Estimates from a network trained on simulations:

1. AlSi₂ON₃ [P2₁/m], aluminum vacancy migration, ion charge: 1, path: the easiest: ML-HSE06 on a learned potential's paths migration barrier 1.90 eV
2. Ge3Ni [P-4m2], Ge migration by the vacancy mechanism, path: the easiest: ML-r2SCAN on a learned potential's paths migration barrier 0.33 eV
3. Te₂S₃O [P3₂21], Teᵢ diffusion, ion charge: 2, path: the easiest: ML-HSE06 on a learned potential's paths migration barrier 0.46 eV
4. BaBiO₄La [Pnma], Baᵢ diffusion, ion charge: 2, path: the easiest: ML-r2SCAN on a learned potential's paths migration barrier 0.37 eV
5. AlInP₂ [P4̄m2], aluminum vacancy migration, ion charge: 3, path: the easiest: ML-r2SCAN+rVV10 on a learned potential's paths migration barrier 2.07 eV
6. CrMg₃Li₆Ge₂O₁₂ [P1], germanium vacancy migration, ion charge: 2, path: the easiest: ML-r2SCAN+U on a learned potential's paths migration barrier 1.92 eV
7. Sc₃YGe₂ [Cmmm], Yᵢ diffusion, path: the easiest: ML-r2SCAN on a learned potential's paths migration barrier 0.48 eV
8. TiAs₂ [R3̄m], Asᵢ diffusion, path: the easiest: ML-r2SCAN on a learned potential's paths migration barrier 0.32 eV
9. Ba₃LaS₂N₄F₅ [Cm], Baᵢ diffusion, ion charge: 2, path: the easiest: ML-r2SCAN on a learned potential's paths migration barrier 0.82 eV
10. SnZnNaSb [P2₁], Sbᵢ diffusion, path: the easiest: ML-r2SCAN+rVV10 on a learned potential's paths migration barrier 0.36 eV
11. ZnSr₂O₃ [Immm], oxygen vacancy migration, ion charge: -2, path: the easiest: ML-HSE06 on a learned potential's paths migration barrier 0.69 eV
12. AlMn₂B₂ [Cmmm], boron vacancy migration, path: the easiest: ML-r2SCAN on a learned potential's paths migration barrier 0.77 eV
13. Ga₂TeF₄ [P2₁/m], tellurium vacancy migration, ion charge: 2, path: the easiest: ML-r2SCAN+rVV10 on a learned potential's paths migration barrier 1.07 eV
14. Zr [P6₃/mmc], Zrᵢ diffusion, path: the easiest: ML-r2SCAN on a learned potential's paths migration barrier 0.32 eV
15. SrAc2H4S2 [I4/mmm], Sr migration by the vacancy mechanism, charge: 1, path: the easiest: ML-r2SCAN on a learned potential's paths migration barrier 1.78 eV
16. In₈Sb₇P [F4̄3m], indium vacancy migration, ion charge: 3, path: the easiest: ML-HSE06 on a learned potential's paths migration barrier 1.49 eV